Estimated by a model fitted to DFT

Within ML-estimated HSE06, Ga at a site normally held by C and a single Sn atom replacing C side by side in 4H-SiC is found to have a binding energy (positive if they attract) (Ga_C(0) + Sn_C(+1) → Ga_C–Sn_C(+1)) of 0.85 eV.
Within ML-HSE06, the first-neighbour pair formed by one Sn atom in place of a host Hf atom and I substituting for O in monoclinic HfO2 is found to have a binding energy (Fermi level at mid-gap) of 0.59 eV.
Within ML-estimated HSE06, a nearest-neighbor pair of a Li_i interstitial and a Be_Al substitution in α-Al2O3 (R-3c) is found to have a binding energy (positive if they attract) (between neutral defects) of 7.91 eV.